Source of all values: a machine-learned model estimating the named method's output, not calculations or measurements. Some random noise has been added.

Result for a Cr–C defect pair (Cr_Zr–Cᵢ) in HfZrO₄ (Pc, no. 7, an ordered alloy), ML-hybrid DFT (HSE06) level, binding energy of the complex (positive means attraction) for neutral defects: about 2.98 eV.
Note that the ML-hybrid DFT (HSE06) pair binding energy (isolated defects minus complex) for neutral pair from neutral constituents for the selenium–zinc complex (Se_As–Zn_i) in aluminum arsenide (AlAs) is 0.22 eV.
Evaluating the binding energy (positive if they attract) (between neutral defects) for Zrᵢ-Ti_Ga in CuAu-I ordered In₀.₅Ga₀.₅As (ordered alloy) with ML-hybrid DFT (HSE06) gives 0.7 eV.
We consider a Sc–Ca defect pair (Sc(Zn)–Ca(Zn)) in InGaZnO4 (P2/m, an ordered alloy), for which the ML-hybrid DFT (HSE06) binding energy (positive if they attract) (between neutral defects) is 0.45 eV.
When a nearest-neighbor Ga(B)–Al(i) pair in hexagonal boron nitride is treated with ML-hybrid DFT (HSE06), the pair binding energy for neutral defects (positive means attraction) is 2.8 eV.
Going by ML-hybrid DFT (HSE06), the binding energy (positive if they attract) (between neutral defects) for a vacancy of Al next to Ge on Al's site in α-Al2O3 (R-3c) should be about 7.24 eV.
